{"formula": "BaCrO4", "sg": "I41/amd", "xc": "ML-HSE06", "static dielectric constant": 8.0}
{"formula": "Mg3SiO5", "sg": "I4/mcm", "xc": "ML-r2SCAN0", "static dielectric constant": 11.1}
{"formula": "Sr2CaIn2As4", "sg": "C2/m", "xc": "ML-r2SCAN and r2SCAN+rVV10", "static dielectric constant": 21.1}
{"formula": "Rb4ZnO3", "sg": "Cc", "xc": "ML-r2SCAN", "static dielectric constant": 9.7}
{"formula": "MgBe2Se3", "sg": "Cmc21", "xc": "ML-HSE06", "static dielectric constant": 7.5}
{"formula": "LiSO3Br", "sg": "Cc", "xc": "ML-r2SCANh", "static dielectric constant": 4.49}
{"formula": "Ca3SiAgSF9", "sg": "Pca21", "xc": "ML-r2SCAN", "static dielectric constant": 8.7}
{"formula": "HfSiS4", "sg": "I41/a", "xc": "ML-r2SCAN", "static dielectric constant": 16.7}